Output of a DFT surrogate for known or invented materials:

Crystal & Symmetry & Functional & Remark & Result \\
\hline
Y$_{13}$Ag$_{2}$ & P$\bar{1}$ & ML-r²SCAN & - & lowest plasma frequency 1.14 eV \\
Ir(111) on anti-rutile-type Ti$_{2}$N(110) & - & ML-r2SCAN+rVV10 & this method failed a lab check & contact angle 53 degrees \\
tetragonal Rb2 S4 U1 & I4/mmm & ML-HSE06 & - & predicted least direct gap 1.27 eV \\
TcOs2Ga6 & Pnnm & ML-r²SCAN & - & lead of parallel spins over the best other order -3 meV per magnetic atom \\